Values estimated by a neural network for possibly hypothetical materials (not calculations)

amorphous La0.7B0.2P0.1O1.6 | ML-r2SCAN with HSE06's shift (remark: a learned potential made the glass; this method failed a lab check) | predicted Eg (Tauc) 5.52 eV
cubic RbBr (100) covered by cubic Lu2Sn2O7 (110) | ML-r2SCAN+rVV10 with HSE06 band edges | Ev(Lu2Sn2O7) - Ev(RbBr) -0.07 eV
amorphous W34Si33Mg33 oxide | ML-r2SCAN with HSE06's shift (remark: a learned potential made the glass; this method failed a lab check) | predicted Eg (Tauc) 4.58 eV
N6Br6 (P21/c), (001) surface | ML-r2SCAN+rVV10 | surface energy σ 0.13 J/m²